At the ML-r2SCAN+rVV10 level, Al2 Na1 Rb1 Te4 in P4/mcc shows an estimated band-gap deformation potential dE_g/d ln V of 0.63 eV.
At the ML-r²SCAN level, Mg3 Nb2 O29 Pb3 Te9 in P2$_{1}$/c shows an estimated band-gap deformation potential dE_g/d ln V of 2.05 eV.
According to ML-r²SCAN, Mo1 N2 Zn1 in P6$_{3}$mc has an estimated band-gap deformation potential dE_g/d ln V of -1.89 eV.
At the ML-r²SCAN level, F3 La1 in P6$_{3}$cm shows an estimated band-gap deformation potential dE_g/d ln V of -4.71 eV.
According to ML-r²SCAN, TlCuPaS3 in Cmcm has an estimated band-gap deformation potential dE_g/d ln V of 0.48 eV.
At the ML-r²SCAN level, Ag1 Ba2 O6 Sb1 in I4/m shows an estimated band-gap deformation potential dE_g/d ln V of -0.99 eV.
At the ML-r²SCAN level, H6 Li4 Os1 in R-3c shows an estimated band-gap deformation potential dE_g/d ln V of -0.18 eV.
At the ML-r2SCAN+rVV10 level, K2Nb2H9Cl3 in P1 shows an estimated band-gap deformation potential dE_g/d ln V of 0.63 eV.
According to ML-r²SCAN, Ag1 Nb1 O4 Pd1 in Imm2 has an estimated band-gap deformation potential dE_g/d ln V of 0.45 eV.
At the ML-r²SCAN level, Al1 Ba1 Ca1 O6 Te1 in Cc shows an estimated band-gap deformation potential dE_g/d ln V of -0.55 eV.
At the ML-r²SCAN level, B2 Mg1 O5 Sr1 in C2 shows an estimated band-gap deformation potential dE_g/d ln V of -5.72 eV.
According to ML-r2SCAN+U, F12 Na1 Rb2 Zn3 in P-1 has an estimated band-gap deformation potential dE_g/d ln V of 0.70 eV.
According to ML-r²SCAN, Ba2 Bi2 O5 in Pnma has an estimated band-gap deformation potential dE_g/d ln V of 1.25 eV.
At the ML-r²SCAN level, AgNbO3 in R-3 shows an estimated band-gap deformation potential dE_g/d ln V of 2.85 eV.
At the ML-r2SCAN+rVV10 level, rocksalt NaH shows an estimated band-gap deformation potential dE_g/d ln V of -1.52 eV.
At the ML-r²SCAN level, Na18Ag12As3P2S25I5 in P21 shows an estimated band-gap deformation potential dE_g/d ln V of -0.11 eV.
At the ML-r2SCAN+rVV10 level, B4 H16 K1 Y1 in P-42m shows an estimated band-gap deformation potential dE_g/d ln V of 2.42 eV.
At the ML-r²SCAN level, B6 Na2 Ni1 O11 in C2/c shows an estimated band-gap deformation potential dE_g/d ln V of -1.41 eV.
At the ML-r²SCAN level, Si4TiSe4 in I-42m shows an estimated band-gap deformation potential dE_g/d ln V of 0.38 eV.
According to ML-r²SCAN, Cs2 Mo3 Te4 in Pm-3m has an estimated band-gap deformation potential dE_g/d ln V of 0.86 eV.
According to ML-r2SCAN+rVV10, H$_{25}$C$_{8}$N$_{13}$O$_{14}$ in C2 has an estimated band-gap deformation potential dE_g/d ln V of 0.91 eV.
According to ML-r2SCAN+U, As2 H1 S5 in Cmc2$_{1}$ has an estimated band-gap deformation potential dE_g/d ln V of 1.37 eV.
According to ML-r2SCAN+rVV10, CsH in Fm-3m has an estimated band-gap deformation potential dE_g/d ln V of 1.60 eV.
At the ML-r2SCAN+rVV10 level, MgAu2F8 in P-1 shows an estimated band-gap deformation potential dE_g/d ln V of 0.53 eV.
At the ML-r2SCAN+rVV10 level, Ga2 Si1 Te1 in I-42d shows an estimated band-gap deformation potential dE_g/d ln V of 0.82 eV.
At the ML-r²SCAN level, Cu1 La1 N4 Zr2 in Cmcm shows an estimated band-gap deformation potential dE_g/d ln V of 2.21 eV.
At the ML-r2SCAN+rVV10 level, Ba4 La1 Sb1 Se4 in I4/m shows an estimated band-gap deformation potential dE_g/d ln V of 2.10 eV.
At the ML-r2SCAN+U level, TlTiNbO6 in P42nm shows an estimated band-gap deformation potential dE_g/d ln V of -3.54 eV.
At the ML-r²SCAN level, Eu2 H6 Ni1 in P2$_{1}$/m shows an estimated band-gap deformation potential dE_g/d ln V of 0.89 eV.
According to ML-r2SCAN+rVV10, N2 O6 Pd1 in C2/c has an estimated band-gap deformation potential dE_g/d ln V of 0.22 eV.
At the ML-r2SCAN+U level, NiPt(AlO3)2 in R-3 shows an estimated band-gap deformation potential dE_g/d ln V of -2.46 eV.
According to ML-r²SCAN, Gd2NCl3 in Ibam has an estimated band-gap deformation potential dE_g/d ln V of 0.05 eV.